compound, space group, system, functional, remark, result
"Zn0.875Hg0.125Se/Mg0.9375Hg0.0625S heterojunction, pseudomorphic on MgS(001)", -, -, ML-HSE06+SOC, this method failed a lab check, CBM of Hg0.0625Mg0.9375S relative to Hg0.125Zn0.875Se 0.48 eV
Sr21Cr3Sn2N6O15, P-1, -, ML-hybrid DFT (HSE06), -, estimated energy band gap 0.99 eV
Zn3Li2K3AsO8, Cm, "neutral oxygen vacancy defect, O-rich limit", ML-DFT (r2SCAN), -, E_form 2.54 eV
HfPt3/indium arsenide (001) interface, -, -, ML-r2SCAN with HSE06 band edges, this method failed a lab check, n-type barrier height -0.30 eV
Zn7Sr3Ba2, P-62m, -, ML-DFT (r2SCAN), -, modulus of rigidity 8.9 GPa
"In0.25Al0.75As0.875Sb0.125/Ga0.0625In0.9375P heterojunction, pseudomorphic on GaSb(001)", -, -, ML-HSE06+SOC, this method failed a lab check, VBM of In0.25Al0.75As0.875Sb0.125 relative to In0.9375Ga0.0625P 0.19 eV
Pt3In6Zn3Sr2, R3m, "neutral zinc vacancy defect, Zn-rich limit", ML-DFT (r2SCAN), -, E_form 0.59 eV
MgRh2O4(100) contacted by TiAlN2(001) [rock salt (100)], -, -, ML-r2SCAN+rVV10 with HSE06 band edges, this method failed a lab check, n-type barrier height 1.74 eV
Sn3Se5, Pm, (001)-oriented surface, ML-DFT (r2SCAN), -, surface energy 0.09 J/m2
amorphous Sr0.8Ta0.2O1.11N0.12 on monolayer WSe2, -, -, ML-r2SCAN with hybrid band edges, a learned potential made the glass; this method failed a lab check, conduction band offset (Sr0.8Ta0.2O1.11N0.12 minus WSe2) 2.58 eV
"sodium tantalate/La0.5Bi0.5Al0.25Sc0.75O3 heterojunction, pseudomorphic on PbSnO3(001)", -, -, an ML model of a dielectric-dependent hybrid+SOC, this method failed a lab check, CBM of La0.5Bi0.5Al0.25Sc0.75O3 relative to NaTaO3 0.36 eV
InNdNiO4, P2_1/c, "neutral oxygen vacancy defect, O-rich limit", ML-DFT (r2SCAN), -, E_form 4.44 eV
MoZn2NiO6, P2_1/c, -, ML-r2SCAN+U, -, formation enthalpy -1.66 eV atom⁻¹
Ni(001) on Ta2O5(111) (B-type pentoxide structure), -, -, ML-r2SCAN+rVV10 with HSE06 band edges, -, n-type barrier height 1.11 eV
Pb(001) on YVO4(110) (zircon structure), -, -, ML-r2SCAN+rVV10, this method failed a lab check, W_sep 0.34 J/m2
non-crystalline 78SiO2·14Bi2O3·7.9P2O5, -, -, ML-r2SCAN+rVV10, a learned potential made the glass, density 3.81 g/cm³
Rb2GeTi3O9, P6_3/m, -, ML-hybrid DFT (HSE06), -, ε∞ 3.52
K3PO3Se, P2_1/m, fluorine incorporated on the oxygen sublattice, ML-r2SCAN+rVV10 with HSE06 band edges, further charges may be stable, ε(0/+) − Ev 2.52 eV
YCoS3, P1, at 300 K, ML-r2SCAN+U, -, κL (isotopically pure) 2.92 W m⁻¹ K⁻¹
non-crystalline As32Se14S54, -, -, ML-r2SCAN+D3, a learned potential made the glass, estimated energy gap excluding band tails 2.02 eV
zinc(0001)/indium oxide (0001) (corundum type), -, -, ML-r2SCAN+rVV10, this method failed a lab check, W_sep 1.13 J/m2
Ir3Sc4, R-3, -, ML-DFT (r2SCAN), -, B0 135 GPa
Al6GeMoO14, R-3, -, ML-DFT (r2SCAN), without LO-TO splitting, highest optical phonon frequency at Γ 863 cm^-1
Al2ZnSiO6, C2/c, -, ML-DFT (r2SCAN), -, electron effective mass 0.49 m_0